Calculated results with some random noise added

AlAs (aluminium arsenide), P–vacancy pair moving on the As sublattice, q = +1 | approximate r²SCAN (remark: The lowest form's or the saddle's largest moves, in the smaller cell and then in HSE06, add up to over 0.8 Å, so HSE06's value is less sure) | migration barrier (in all three dimensions) 2.97 eV
wurtzite beryllium monoxide in P63mc, migration of the W interstitial, q = +2, unpaired electrons: 2 | approximate r²SCAN | migration barrier (within the (0 0 1) plane) 1.96 eV